ML estimates (not simulated directly)

With ML-hybrid DFT (HSE06), we obtain for the (001) facet of ordered Mg$_{0.8}$Zn$_{0.2}$S (space group I$\bar{4}$m2) (from the bulk band edges) an E$_{vac}$ − E$_{VBM}$ of 6.96 eV.

With ML-r2SCAN+rVV10, we obtain for the (11$\bar{2}$3) facet of SbGeSe$_3$ (space group R$\bar{3}$) (from the bulk band edges) an E$_{vac}$ − E$_{VBM}$ of 4.98 eV.

Calculations on the (100) facet of Cu$_2$SnTeS$_2$ (space group Imm2) (from the bulk band edges) with ML-DFT (r2SCAN) yield an E$_{vac}$ − E$_{VBM}$ of 4.92 eV.

Calculations on the (10$\bar{1}$) facet of CaFeF$_5$ (calcium iron fluoride) (space group C2/c) (from the bulk band edges) with ML-r2SCAN+U yield an E$_{vac}$ − E$_{VBM}$ of 8.52 eV.

Calculations on the (011) facet of Ba$_3$PbV$_4$O$_{14}$ (barium lead vanadium oxide) (space group P$\bar{1}$) (from the bulk band edges) with ML-hybrid DFT (HSE06) yield an E$_{vac}$ − E$_{VBM}$ of 7.03 eV.

With ML-hybrid DFT (HSE06), we obtain for the (010) facet of Ga$_2$ZnTiO$_6$ (gallium zinc titanium oxide) (space group P2$_1$/c) (from the bulk band edges) an E$_{vac}$ − E$_{VBM}$ of 8.13 eV.

Calculations on the (01$\bar{1}$2) facet of corundum-type In$_2$S$_3$ (from the bulk band edges) with ML-DFT (r2SCAN) yield an E$_{vac}$ − E$_{VBM}$ of 6.38 eV.

Calculations on the (100) facet of KRh$_2$VO$_6$ (potassium rhodium vanadium oxide) (space group Cmc2$_1$) (from the bulk band edges) with ML-hybrid DFT (HSE06) yield an E$_{vac}$ − E$_{VBM}$ of 5.17 eV.